# Output of a DFT surrogate for materials that may not exist

formula; space group; case; theory; remark; result
a-Si0.52Ta0.48O2.24; -; -; ML-r²SCAN+rVV10; a learned potential made the glass; E-modulus 73 GPa
BaGe3; Pnma; -; ML-r2SCAN; -; intraband plasma frequency 3.10 eV
orthorhombic BiIn2Se4I; Pnma; (100)-oriented surface; ML-r²SCAN+rVV10; -; surface energy 0.29 J m-2
CaHgSi; F-43m; (210) surface; ML-r2SCAN; -; surface energy 0.60 J m-2
Pnma Bi2S3(100) on R-3c Al6Ge5(10-11); -; -; ML-r²SCAN+rVV10 with HSE06 band edges; -; valence band offset Ev(film) − Ev(substrate) -1.54 eV
monoclinic CaLi2SiTe3S; Cm; -; ML-r²SCAN+rVV10; -; predicted bandgap 1.62 eV
orthorhombic C3H4BN3; Pna21; -; ML-r²SCAN+rVV10; -; bulk modulus 14.9 GPa
AgIn5Se8; P-42m; (112) surface, from the bulk band edges; ML-HSE06; -; E_vac − E_VBM 6.12 eV
a-Te0.46As0.22Sb0.15Si0.14Se0.03; -; -; ML-HSE06; a learned potential made the glass; predicted band gap (tail states excluded) 1.53 eV
a-As0.3Ge0.29Te0.26Sb0.15; -; -; ML-r²SCAN with HSE06's shift; "a learned potential made the glass; this method failed a lab check"; predicted Tauc-plot optical bandgap 0.40 eV
SrCa7; Fm-3m; -; ML-r2SCAN; -; predicted bandgap 0.00 eV
VN (100)–1L GaS interface; -; -; ML-r²SCAN+rVV10 with HSE06 band edges; this method failed a lab check; electron Schottky barrier 0.40 eV